Surrogate-model predictions

With surrogate r²SCAN+rVV10, we obtain for a film of NiB(010) on BaNb₄O₆(100) an interfacial work of separation of 3.5 J/m².
With surrogate r²SCAN+rVV10, we obtain for a film of NdSe(100) on BeO(101̄0) (remark: this method failed a lab check: work of separation) an interfacial work of separation of 1.19 J/m².
Calculations on a film of Li(100) on ScB₁₂(100) with surrogate r²SCAN+rVV10 yield an interfacial work of separation of 2.72 J/m².
Calculations on a film of YVO₄(100) on Sb₂TeSe₂(0001) with surrogate r²SCAN+rVV10 yield an interfacial work of separation of 0.32 J/m².
Calculations on a film of NbO(100) on Mo₃Si(100) with surrogate r²SCAN+rVV10 yield an interfacial work of separation of 4.28 J/m².
With surrogate r²SCAN+rVV10, we obtain for I4/mcm Fe2B(101) on Pm-3m BaSnO3(100) (remark: this method failed a lab check: work of separation) an interfacial work of separation of 1.8 J/m².
With surrogate r²SCAN+rVV10, we obtain for Fm-3m Mg2Si(110) on I4/mmm Na4OI2(001) an interfacial work of separation of 0.19 J/m².
With surrogate r²SCAN+rVV10, we obtain for a film of Rh(100) on InGaSb₂(001) [zincblende (100)] (remark: this method failed a lab check: work of separation) an interfacial work of separation of 3.41 J/m².
With surrogate r²SCAN+rVV10, we obtain for WSi₂(001) (molybdenum disilicide structure) covered by Zr(0001) (remark: this method has passed no lab check, and failed one on pairs that react) an interfacial work of separation of 4.28 J/m².
Calculations on a film of Cu₂SnTe₃(101) on TaN(112̄0) [P6̄m2] with surrogate r²SCAN+rVV10 yield an interfacial work of separation of 1.97 J/m².
Calculations on a film of Ni₃C(011̄2) on LuRh₂(111) with surrogate r²SCAN+rVV10 yield an interfacial work of separation of 4.41 J/m².
Calculations on a film of TiH₂(112) on PrMg₂(100) with surrogate r²SCAN+rVV10 yield an interfacial work of separation of 1.8 J/m².